Estimated by a model fitted to DFT

Within ML-estimated HSE06 hybrid DFT, C on Ga's site next to Li on Ga's site in β-Ga2O3 in C2/m is found to have an E_bind (C_Ga^{+1} + Li_Ga^{0} ⇌ (C_Ga-Li_Ga)^{+1}, positive means attraction) of 1.24 eV.

The Se_C–V_Si complex in 4H-carborundum was studied in ML-predicted HSE06 hybrid DFT, where its E_bind (E_F = E_v + E_g/2, positive means attraction) equals 4.07 eV.

The As_O–Mn_Ga complex in indium gallium zinc oxide in P2/m (an ordered alloy) was studied in estimated HSE06 hybrid DFT, where its E_bind (p-type limit, E_F = E_v, positive means attraction) equals -0.98 eV.

Within surrogate HSE06 hybrid DFT, the Li_Cu–Sb_Cu complex in dicopper oxide in Pn-3m is found to have an E_bind (E_F = E_v + E_g/2, positive means attraction) of 0.19 eV.

N on Se's site next to interstitial Co in zinc-blende ZnSe in F-43m was studied in ML-estimated HSE06 hybrid DFT, where its E_bind (n-type limit, E_F = E_c, positive means attraction) equals 0.74 eV.

Within ML-estimated HSE06 hybrid DFT, the Ga_W–Hf_W complex in 2H-tungsten(IV) selenide in P6_3/mmc is found to have an E_bind (Ga_W^{-1} + Hf_W^{-1} ⇌ (Ga_W-Hf_W)^{-2}, positive means attraction) of -0.04 eV.

The Y_Si–Fe_i complex in sinoite (disilicon dinitride oxide) was studied in ML-HSE06 hybrid DFT, where its E_bind (Y_Si^{-1} + Fe_i^{0} ⇌ (Y_Si-Fe_i)^{-1}, positive means attraction) equals 0.51 eV.

Within estimated HSE06 hybrid DFT, the Li_Al–Zr_Al complex in sapphire (aluminium oxide) is found to have an E_bind (n-type limit, E_F = E_c, positive means attraction) of -0.41 eV.

The Ga_As–Na_i complex in zinc-blende gallium monoarsenide in F-43m was studied in estimated HSE06 hybrid DFT, where its E_bind (Ga_As^{-2} + Na_i^{+1} ⇌ (Ga_As-Na_i)^{-1}, positive means attraction) equals 0.85 eV.

Within ML-HSE06 hybrid DFT, As on Si's site next to interstitial Cu in α-quartz SiO2 in P3221 is found to have an E_bind (As_Si^{-1} + Cu_i^{+1} ⇌ (As_Si-Cu_i)^{0}, positive means attraction) of 2.2 eV.

La on Al's site next to interstitial Cr in wurtzite AlN in P63mc was studied in ML-estimated HSE06 hybrid DFT, where its E_bind (La_Al^{0} + Cr_i^{+3} ⇌ (La_Al-Cr_i)^{+3}, positive means attraction) equals 0.5 eV.

Within ML-HSE06 hybrid DFT, La on Si's site next to W on Zr's site in ZrSiO4 in I41/amd is found to have an E_bind (La_Si^{0} + W_Zr^{+2} ⇌ (La_Si-W_Zr)^{+2}, positive means attraction) of 0.62 eV.

The Na_Hf–Cu_i complex in hafnium zirconate in Pc (an ordered alloy) was studied in estimated HSE06 hybrid DFT, where its E_bind (neutral defects, positive means attraction) equals 6.34 eV.

The Mo_Ti–Zr_Ti complex in tetragonal strontium titanium oxide was studied in ML-HSE06 hybrid DFT, where its E_bind (neutral defects, positive means attraction) equals -0.09 eV.

Within ML-estimated HSE06 hybrid DFT, As on O's site next to La on Zr's site in monoclinic ZrO2 in P21/c is found to have an E_bind (neutral defects, positive means attraction) of 2.48 eV.

Within ML-HSE06 hybrid DFT, the Cl_O–N_i complex in rutile titanium(IV) oxide in P4_2/mnm is found to have an E_bind (E_F = E_v + E_g/2, positive means attraction) of -0.1 eV.

Within ML-HSE06 hybrid DFT, Ge on Si's site next to Li on Si's site in β-Si3N4 in P63/m is found to have an E_bind (n-type limit, E_F = E_c, positive means attraction) of -2.01 eV.

Within ML-predicted HSE06 hybrid DFT, the P_Hf–Si_Hf complex in polar orthorhombic hafnium dioxide in Pca2_1 is found to have an E_bind (P_Hf^{+1} + Si_Hf^{+1} ⇌ (P_Hf-Si_Hf)^{+2}, positive means attraction) of 0.81 eV.

C on N's site next to interstitial N in wurtzite GaN in P63mc was studied in ML-estimated HSE06 hybrid DFT, where its E_bind (E_F = E_v + E_g/2, positive means attraction) equals 1.38 eV.

Within ML-predicted HSE06 hybrid DFT, Te on O's site next to a vacancy of O in HfSiO4 in I41/amd is found to have an E_bind (n-type limit, E_F = E_c, positive means attraction) of 0.54 eV.

Within surrogate HSE06 hybrid DFT, the Nb_Y–Na_i complex in cubic yttrium(III) oxide is found to have an E_bind (neutral defects, positive means attraction) of 0.39 eV.

The Mo_In–Cr_i complex in bixbyite indium sesquioxide was studied in estimated HSE06 hybrid DFT, where its E_bind (Mo_In^{+2} + Cr_i^{+1} ⇌ (Mo_In-Cr_i)^{+3}, positive means attraction) equals -0.22 eV.

Within ML-estimated HSE06 hybrid DFT, the Al_Ge–Fe_i complex in diamond-cubic germanium in Fd-3m is found to have an E_bind (Al_Ge^{-1} + Fe_i^{+1} + h⁺ ⇌ (Al_Ge-Fe_i)^{+1}, positive means attraction) of 0.59 eV.

Within estimated HSE06 hybrid DFT, the Sb_C–Si_C complex in cubic diamond (carbon) is found to have an E_bind (E_F = E_v + E_g/2, positive means attraction) of -2.56 eV.